These calculated values have been blurred a little, so none is exact

Within approximate HSE06, a single La atom replacing Hf as a nearest neighbour of W on the Hf sublattice in monoclinic HfO2 is found to have a thermodynamic -1/-2 level above the valence band of 5.13 eV. A nitrogen interstitial in wurtzite AlN (P63mc) was studied in approximate HSE06, where its position of the +1/0 level above the VBM equals 2.02 eV.